Every entry in this file is a machine-learned estimate of what the listed functional would return, not a calculated or measured result. Some random noise has been added.

The surrogate r²SCAN number for the interface segregation energy of an interstitial carbon atom at the junction of Ni₃Ge (Cu3Au type) and Si(111) (remark: an idealized interface) is -2.3 eV.
The surrogate r²SCAN functional places the interface segregation energy (lowest-energy interface site minus semiconductor bulk site) for aluminum on the Si sublattice at the interface that Si(100) forms with Lu₀.₈Ti₀.₂O₁.₆ (remark: an idealized interface; a learned potential made the glass) at -1.1 eV.
For reference, the surrogate r²SCAN relaxed work of separation (impurity left on the energetically preferred surface) for the interface between Ag(001) and ZrO₂(100) (polar orthorhombic hafnia type) containing chlorine at a dose of 9.7e14 cm^-2 (remark: not checked against measurements) is about 0.3 J m⁻².
Based on surrogate HSE, the attachment energy (one extra neutral interstitial joining a neutral cluster, positive if bound) for the C3V cluster in diamond cubic silicon after capturing a single carbon interstitial is estimated at about 2.5 eV.
Within the surrogate HSE approximation, the overall binding energy for the dopant-decorated vacancy Te2MgV in diamond-cubic Ge (Fd-3m, no. 227) (remark: all defects neutral) takes the value 6.67 eV.
The surrogate HSE binding energy (positive if they attract) (between neutral defects) for Ni on Al's site next to interstitial Pd in zinc-blende AlAs (F-43m) is about 1.05 eV.
Surrogate r²SCAN interfacial dopant segregation energy for one phosphorus atom in place of a host Si atom at the Ca/SiGe(110) interface (remark: an idealized interface): -0.76 eV.
For substitutional aluminum at the interface between La and Ge(100) (remark: an idealized interface), the interfacial segregation energy expected from surrogate r²SCAN is -0.8 eV.
For a system consisting of the Mg (hcp)/Si(100) interface with the S_i defect (remark: an idealized interface), the surrogate r²SCAN interfacial segregation energy is about -3.7 eV.
Question: For Au(111) on fluorite-type SrF₂(111) with chlorine at 0.15 monolayer coverage trapped beneath the film (remark: this method failed a lab check: a work of adhesion's change between two substrates), what is the relaxed separation work (lower of the values for leaving the impurity on the film or on the substrate) in surrogate r²SCAN+rVV10? Answer: about 0.3 J m⁻².
